ML estimates for real and hypothetical materials

At the ML-hybrid DFT (HSE06) level, ordered MgSe$_{0.5}$S$_{0.5}$ (space group P4/mmm) shows an estimated E$_{gap}$ of 3.05 eV.
At the ML-r2SCAN+rVV10 level, the (10-1) surface of RaAu4Ga2 (space group P21/c) shows a WF of 3.51 eV.
At the ML-r2SCAN+rVV10 level, the Pb(111)–monolayer SnS interface shows an unrelaxed work of adhesion of 0.47 J m-2.
According to ML-DFT (r2SCAN), Al$_{3}$AsBe$_{6}$N$_{10}$Zn$_{2}$ (space group Pm) has a r2SCAN electronic dielectric constant of 4.78.